Machine-learning estimates, not calculations

Calculations on TaSe3 (001) [P21/m] grown on SrY2O4 (001) [Pnma] with ML-estimated r2SCAN+rVV10 (remark: this method failed a lab check: work of separation) yield a work of separation of 1.09 J/m².

With ML-estimated r2SCAN+rVV10, we obtain for Na3As (0001) [P63/mmc] grown on SrS (100) [Fm-3m] a work of separation of 0.5 J/m².

Calculations on Sc2C (0001) [P-3m1] grown on MgWO4 (110) [P2/c] with ML-estimated r2SCAN+rVV10 (remark: this method failed a lab check: work of separation) yield a work of separation of 2.75 J/m².

Calculations on P63/mmc Mg(10-11) on P42/mnm MgH2(100) with ML-estimated r2SCAN+rVV10 (remark: this method failed a lab check: work of separation) yield a work of separation of 0.71 J/m².

Calculations on Ti5Se4 (110) [I4/m] grown on Li (111) [Im-3m] with ML-estimated r2SCAN+rVV10 yield a work of separation of 1.07 J/m².

With ML-estimated r2SCAN+rVV10, we obtain for the Na (110)/MoSi2 (001) interface (remark: this method has passed no lab check, and failed one on pairs that react) a work of separation of 1.45 J/m².

Calculations on HoAs (100) [Fm-3m] grown on LaSe (100) [Fm-3m] with ML-estimated r2SCAN+rVV10 yield a work of separation of 0.95 J/m².

With ML-estimated r2SCAN+rVV10, we obtain for Pd(111) on LaScO3(010) (orthorhombic perovskite structure) (remark: this method failed a lab check: a work of adhesion's change between two substrates) a work of separation of 1.44 J/m².

Calculations on Fm-3m Cs2GeF6(111) on P-3m1 MgI2(0001) with ML-estimated r2SCAN+rVV10 yield a work of separation of 0.17 J/m².

With ML-estimated r2SCAN+rVV10, we obtain for Fm-3m LaSb(100) on I4/mcm Mo5Ge3(110) a work of separation of 2.04 J/m².

With ML-estimated r2SCAN+rVV10, we obtain for Ta3S2 (010) [Aem2] grown on Ag2BaSnSe4 (010) [I222] (remark: this method failed a lab check: work of separation) a work of separation of 0.27 J/m².

Calculations on Pnma PtGe(001) on P63/mmc Tm(0001) with ML-estimated r2SCAN+rVV10 yield a work of separation of 3.84 J/m².

With ML-estimated r2SCAN+rVV10, we obtain for Co2MnAl (110) [Fm-3m] grown on SrPd2 (111) [Fd-3m] a work of separation of 2.32 J/m².

Calculations on ZrGe2 (010) [Cmcm] grown on LaRh2 (110) [Fd-3m] with ML-estimated r2SCAN+rVV10 yield a work of separation of 3.5 J/m².

With ML-estimated r2SCAN+rVV10, we obtain for the Rh (111)/WSi2 (001) interface (remark: this method has passed no lab check, and failed one on pairs that react) a work of separation of 5.09 J/m².

Calculations on the Au (001)/B-terminated YB2 (0001) interface with ML-estimated r2SCAN+rVV10 (remark: this method has passed no lab check, and failed one on pairs that react) yield a work of separation of 3.32 J/m².

Calculations on Pca21 HfO2(210) on Pna21 CdP2(100) with ML-estimated r2SCAN+rVV10 yield a work of separation of 1.18 J/m².

With ML-estimated r2SCAN+rVV10, we obtain for Re (10-10) [P63/mmc] grown on Rb2Se (110) [Fm-3m] (remark: this method failed a lab check: work of separation) a work of separation of 1.06 J/m².

With ML-estimated r2SCAN+rVV10, we obtain for BiFeO3 (11-20) [R3c] grown on HfGeTe4 (010) [Cmc21] a work of separation of 0.43 J/m².

Calculations on P63mc GaN(0001)A on P-3m1 MgBr2(0001) with ML-estimated r2SCAN+rVV10 yield a work of separation of 0.39 J/m².

Calculations on Bi (01-12) [R-3m] grown on ZrB12 (100) [Fm-3m] with ML-estimated r2SCAN+rVV10 yield a work of separation of 1.46 J/m².

Calculations on PtSn (10-10) [P63/mmc] grown on Ta (100) [Im-3m] with ML-estimated r2SCAN+rVV10 yield a work of separation of 3.47 J/m².

With ML-estimated r2SCAN+rVV10, we obtain for Cmcm TaB(111) on I4/mcm Mo2B(001) a work of separation of 5.68 J/m².

With ML-estimated r2SCAN+rVV10, we obtain for V (111) [Im-3m] grown on Rh (111) [Fm-3m] a work of separation of 5.74 J/m².